Surrogate-model predictions

crystal, space group, system, theory, remark, result
bixbyite yttrium oxide, -, "diffusion of the Se_{O}-V_{O} complex, doubly negative", estimated HSE, -, migration barrier 3.1 eV
zinc blende indium phosphide, -, "Lu hopping between interstitial positions, triply positive", estimated HSE, -, migration barrier 1.77 eV
wurtzite gallium nitride, "P63mc, #186", (Nb_{Ga} + Fe_{i}) complex, ML-estimated HSE, shallow levels aren't counted, trap level Et − Ev (+/0) 2.72 eV
YOF, R-3m, "Ru migration by the interstitial mechanism, rhombohedral, charge 0", surrogate r²SCAN, -, migration barrier 1.77 eV
alpha-quartz germanium dioxide, "P3121, #152", (Be_{Ge} + Se_{O}) complex, surrogate HSE, -, pairing energy (positive if bound) for Fermi level at the conduction band minimum 0.65 eV
4H-silicon carbide, -, (Au_{C} + Be_{Si}) complex, ML-predicted HSE, -, pairing energy (positive if bound) for (Au_{C}-Be_{Si})^{0} formed from Au_{C}^{+} + Be_{Si}^{-} 2.88 eV
c-silicon, -, (Cl_{i} + F_{i}) complex, ML-predicted HSE, shallow levels aren't counted, trap depth Ec − Et (2+/0) 0.92 eV
carbon (C), "Fd-3m, #227", (Be_{C} + Li_{i}) complex, ML-estimated HSE, -, pairing energy (positive if bound) for (Be_{C}-Li_{i})^{+} formed from Be_{C}^{0} + Li_{i}^{+} 2.17 eV
zinc-blende GaAs, F-43m, interstitial Co next to interstitial O, surrogate HSE, -, pairing energy (positive if bound) for (Co_{i}-O_{i})^{+} formed from Co_{i}^{+} + O_{i}^{0} 0.27 eV
cubic indium oxide, -, (Sn_{In} + Co_{i}) complex, estimated HSE, -, pairing energy (positive if bound) for (Sn_{In}-Co_{i})^{2+} formed from Sn_{In}^{+} + Co_{i}^{+} -0.43 eV
CaF2, Fm-3m, Mg on Ca's site next to N on F's site, ML-predicted HSE, -, pairing energy (positive if bound) for (Mg_{Ca}-N_{F})^{-} formed from Mg_{Ca}^{0} + N_{F}^{-} 0.44 eV
wurtzite beryllium oxide, -, "W hopping between interstitial positions, net charge +4", ML-predicted r²SCAN, -, migration barrier 2.91 eV
θ-alumina, "C2/m, #12", (S_{O} + Sn_{Al}) complex, estimated HSE, -, pairing energy (positive if bound) for (S_{O}-Sn_{Al})^{3+} formed from S_{O}^{2+} + Sn_{Al}^{+} -1.06 eV
β-gallium oxide, -, substitutional Zr impurity at the Ga site next to vanadium in an interstitial position, estimated HSE, -, pairing energy (positive if bound) for Fermi level at the conduction band minimum 0.16 eV
β-silicon nitride, -, "Lu hopping between interstitial positions, singly positive", ML-r²SCAN, -, migration barrier 0.47 eV
ZrSiO4, I41/amd, Ta on Si's site next to interstitial Mn, ML-estimated HSE, -, pairing energy (positive if bound) for (Ta_{Si}-Mn_{i})^{3-} formed from Ta_{Si}^{-} + Mn_{i}^{-} + e⁻ 0.88 eV
α-quartz silica, "P3221, #154", substitutional Ga impurity at the Si site next to vanadium in an interstitial position, surrogate HSE, shallow levels aren't counted, trap depth Ec − Et (0/−) 1.2 eV
IGZO (InGaZnO4), "P2/m, #10", "(Ba_{Zn} + O_{i}) complex, ordered alloy", surrogate HSE, -, pairing energy (positive if bound) for (Ba_{Zn}-O_{i})^{2-} formed from Ba_{Zn}^{0} + O_{i}^{2-} 0.77 eV
monoclinic hafnium oxide, -, "diffusion of the Mn_{Hf}-V_{Hf} complex, net charge -4", surrogate r²SCAN, -, migration barrier 2.75 eV
zinc blende boron nitride, -, "Pd hopping between interstitial positions, net charge 0", surrogate HSE, -, migration barrier 1.08 eV
BAs, F-43m, "Ca migration by the vacancy mechanism, zinc-blende, on B's site, paired with a vacancy of B, charge +2", estimated r²SCAN, -, migration barrier 3.6 eV
alpha-SnO, P4/nmm, Cl on O's site next to Fe on Sn's site, ML-estimated HSE, -, pairing energy (positive if bound) for neutral defects 0.14 eV
monoclinic zirconia, -, (Nb_{Zr} + Ta_{Zr}) complex, estimated HSE, -, pairing energy (positive if bound) for neutral defects 0.39 eV
ordered Hf0.5Zr0.5O2, "Pc, #7", "(Al_{Zr} + Mg_{Zr}) complex, ordered alloy", surrogate HSE, -, pairing energy (positive if bound) for neutral defects 1.42 eV
zinc blende ZnSe, "F-43m, #216", (In_{Zn} + C_{i}) complex, estimated HSE, shallow levels aren't counted, trap level Et − Ev (+/0) 1.35 eV
2H-aluminum nitride, -, (Ge_{Al} + Sr_{Al}) complex, ML-estimated HSE, -, pairing energy (positive if bound) for Fermi level in the middle of the gap 0.62 eV
cubic zinc telluride, -, (Cu_{Zn} + V_{Zn}) complex, ML-HSE, -, pairing energy (positive if bound) for (Cu_{Zn}-V_{Zn})^{-} formed from Cu_{Zn}^{0} + V_{Zn}^{-} 0.3 eV
sinoite (disilicon dinitride oxide), -, (Ge_{Si} + H_{i}) complex, surrogate HSE, -, pairing energy (positive if bound) for (Ge_{Si}-H_{i})^{-} formed from Ge_{Si}^{0} + H_{i}^{-} 0.91 eV
bixbyite scandium oxide, -, "Pd hopping between interstitial positions, net charge 0", ML-predicted HSE, -, migration barrier 0.81 eV
diamond-cubic germanium, -, (H_{i} + Li_{i}) complex, ML-estimated HSE, -, pairing energy (positive if bound) for Fermi level in the middle of the gap 0.77 eV
zinc blende ZnS, -, "Ga hopping between interstitial positions, singly positive", ML-r²SCAN, -, migration barrier 0.98 eV
zinc blende gallium phosphide, -, "Sn hopping between interstitial positions, net charge 0", ML-HSE, -, migration barrier 0.83 eV